Estimates, from a fitted model

Columns: ML-estimated linear coefficient of thermal expansion [10⁻⁶/K]; ML-estimated mean atomic volume [Å³]; ML-estimated bulk modulus B [gigapascals]; ML-estimated Debye temperature [kelvins]; ML-estimated isotropic shear modulus [GPa]
Ba0.999Ca0.001CO3: 22 15.18 49.2 313 22.9
DySc3Ga9Sn3: 17 19.57 77 282 39.6
K3Rh2F9: 27 14.48 39.4 300 20.4
Au2Mn2O7: 7.3 11.68 94 331 51
Ag5InO4: 13 15.46 88 192 18.8
BaTa2: 9 26.6 54 146 22.8
strontium orthogermanate (Sr2GeO4): 11 15.02 88 401 43.7
Ge0.96Pt0.04: 11 20.7 75 325 41.2
Fm-3m Nd3O: 13 24.8 61 222 32.1
Gd6MgRu2: 13 26.4 55 185 24.3
Ba2TbVO6: 7.9 15.65 109 387 56
Ti5.4Zr0.6Si2P: 10 15.71 142 496 96
Sr3MgGa4Ge4O18: 9 13.12 99 435 47.5
NaSbH6: 30 14.21 11.2 237 7.2
Al6Sb: 15 20.0 68 350 29.6
KHo(SO4)2: 17 13.37 47.5 356 25.4
Ti3ZrO8: 8 10.72 177 615 82
Ca0.99Sr0.01CO3: 21 11.83 70 497 34.2
P6/mmm Ta0.29Ti0.71: 8 17.62 122 238 37.1
Li12Al3Ge4: 24 16.03 39.3 454 32.0
La2Hf2H0.14O6.86: 9 13.98 178 452 89
Ni0.86Zn0.14O: 11 9.27 187 574 86
La4Ni1.2Co1.8O9.78: 13 12.14 141 375 60
Ga0.15Al0.852Fe0.003HO2: 9 7.64 140 839 104